{"compound": "amorphous Ge0.41Se0.26Si0.22Te0.11", "method": "ML-r2SCAN+D3", "remark": "a learned potential made the glass", "energy of formation (E_form) [eV per atom]": 0.0}
{"compound": "amorphous Si0.58Sr0.33Ti0.09O1.67", "method": "ML-DFT-r2SCAN", "remark": "a learned potential made the glass", "energy of formation (E_form) [eV per atom]": -3.1}
{"compound": "amorphous Te0.48Sb0.38Ga0.14", "method": "ML-r2SCAN+D3", "remark": "a learned potential made the glass", "energy of formation (E_form) [eV per atom]": -0.1}
{"compound": "amorphous Si0.41Mg0.34Ta0.14Al0.11O1.68", "method": "ML-DFT-r2SCAN", "remark": "a learned potential made the glass", "energy of formation (E_form) [eV per atom]": -3.0}
{"compound": "amorphous silicon tantalum yttrium oxynitride (Si0.57Ta0.23Y0.2O1.491N0.35)", "method": "ML-DFT-r2SCAN", "remark": "a learned potential made the glass", "energy of formation (E_form) [eV per atom]": -2.7}
{"compound": "amorphous Te0.51Sb0.28Se0.21", "method": "ML-r2SCAN+D3", "remark": "a learned potential made the glass", "energy of formation (E_form) [eV per atom]": 0.0}
{"compound": "amorphous Si14S11Se75", "method": "ML-r2SCAN+D3", "remark": "a learned potential made the glass", "energy of formation (E_form) [eV per atom]": -0.1}
{"compound": "amorphous Se0.79As0.18Ga0.03", "method": "ML-r2SCAN+D3", "remark": "a learned potential made the glass", "energy of formation (E_form) [eV per atom]": 0.0}